Output of a DFT surrogate for known or invented materials (not first-principles results)

ML-DFT-r2SCAN run on Mn2NiPt [P4/mmm] finished: Debye temperature = 395 K
ML-DFT-r2SCAN run on cubic Na₃PS₃ [#198] finished: size of hydrostatic d = 0.06 pC/N
ML-DFT-r2SCAN run on tetragonal Mn₃CuAl₄ intermetallic [#123] finished: largest atomic moment = 3.20 μB
ML-HSE06 + SOC run on MgSe/In₀.₄₃₇₅Al₀.₃₇₅Ga₀.₁₈₇₅As interface, strained to InAs (110) finished: predicted first layer's gap = 3.13 eV
ML-DFT-r2SCAN run on tetragonal ScAg₃Al₂ intermetallic [#99] finished: absorption of a small sphere in water (700 to 1350 nm) = 5.54 μm²/μm³
ML-r²SCAN shifted to the HSE06 gap run on orthorhombic nickel(II) aluminate [#74] finished: direct absorption at 589 nm = 0.0 per μm
ML-r²SCAN+rVV10 shifted to the HSE06 gap run on monoclinic calcium protactinium sulfide (CaPa₂S₆) [#12] finished: efficiency of an ideal solar cell 0.5 μm thick by direct absorption = 4.6 %
ML-DFT-r2SCAN run on hexagonal AlB₃Rh₁₂S₄ [#176], neutral S vacancy defect, S-rich regime finished: unrelaxed formation energy = 2.61 eV
ML-DFT-r2SCAN run on orthorhombic Sc₇Ni₂Ga intermetallic [#36] finished: plasmonic quality −ε1/ε2 at 633 nm = 0.05
ML-DFT-r2SCAN run on tetragonal Yb₄Nb₂Ni₈Sn₂P₇ [#123] finished: universal anisotropy index = 0.191
ML-DFT-r2SCAN run on LaAgGa [Pnma] finished: elastic constant (C33) = 91 GPa
ML-r²SCAN with HSE06 band edges run on orthorhombic SrSiN₂ [#33], N vacancy defect (remark: further charges may be stable) finished: transition level below conduction band (+1/0) = 1.20 eV
ML-HSE06 + SOC run on In₀.₁₈₇₅Al₀.₁₂₅Ga₀.₆₈₇₅As₀.₈₁₂₅P₀.₁₈₇₅/Al₀.₂₅Ga₀.₇₅As₀.₉₃₇₅Sb₀.₀₆₂₅ interface, strained to GaAs (001) finished: predicted first layer's gap = 1.43 eV
ML-DFT-r2SCAN run on tetragonal ScY₂Ir₃ intermetallic [#123] finished: volume = 18.7 Å³ per atom
ML-r²SCAN+U run on tetragonal tungsten molybdenum oxide (WMo₂O₆) [#136] finished: elastic constant (C33) = 397 GPa
ML-r²SCAN+rVV10 run on C2/m NbAs2(20-1) on Pnma YScO3(100) finished: shortest distance across = 1.94 Å
ML-r²SCAN shifted to the HSE06 gap run on triclinic calcium tin oxide (CaSn₂O₅) [#2] finished: birefringence at 589 nm = 0.037
ML-DFT-r2SCAN run on tetragonal SrCaMg₂Ni intermetallic [#123] finished: reflectance (dip in reflectance) = 48.2 %
ML-DFT-r2SCAN run on rhombohedral magnesium zinc copper phosphide (Mg₂Zn₄CuP) [#166] finished: interband ε2 (0.75 eV) = 37.5
ML-DFT-r2SCAN run on orthorhombic LiMgPd intermetallic [#63] finished: volume = 16.0 Å³ per atom
ML-r²SCAN with HSE06 band edges run on moskvinite-(Y) (KNa₂YSi₆O₁₅), Cl at the O position, optimal growth conditions for forming the defect (remark: further charges may be stable) finished: formation energy with Fermi level at valence band top (charge 0) = 3.20 eV
ML-DFT-r2SCAN run on monoclinic rhodium bismuth antimonide (Rh₈Bi₂Sb) [#12] finished: reflectance (633 nm) = 65.2 %
ML-DFT-r2SCAN run on triclinic lanthanum iridium scandium antimonide (LaIr₂ScSb) [#2] finished: states at Fermi level with spin-orbit coupling = 0.475 per eV per atom
ML-r²SCAN+U run on tetragonal barium gallium manganese oxide (BaGa₂Mn₂O₇) [#139] finished: mean sound speed = 3.92 km/s
ML-DFT-r2SCAN run on tetragonal yttrium niobium hafnium germanide (Y₂NbHf₄Ge₃) [#115] finished: reflectance (dip in reflectance) = 44.5 %
ML-r²SCAN+U run on monoclinic lanthanum lutetium vanadium oxide (La₄LuV₃O₁₆) [#13] finished: magnetisation = 0.009 T
ML-r²SCAN + SOC run on monoclinic sodium gadolinium gold oxide (Na₃Gd₂AuO₆) [#4] finished: valence spin splitting = 13.55 meV
ML-DFT-r2SCAN run on orthorhombic Al₈Co₃Cu intermetallic [#21] finished: mean sound speed = 4.40 km/s
ML-r²SCAN+U and HSE06 run on trigonal strontium iridium oxide (Sr₄Ir₃O₉) [#150] finished: strongest infrared line's intensity = 1965 km/mol
ML-DFT-r2SCAN run on rhombohedral AcCa₃SbO₆ [#167], 300 K finished: heat capacity weighted anharmonic linewidth percent of frequency = 6.35
ML-DFT-r2SCAN run on tetragonal NiPdPtSn intermetallic [#129] finished: cohesive energy with spin-orbit coupling = 4.51 eV/atom
ML-DFT-HSE06 run on monoclinic KLu₂TeMoS₆ [#15] finished: predicted least direct gap = 1.22 eV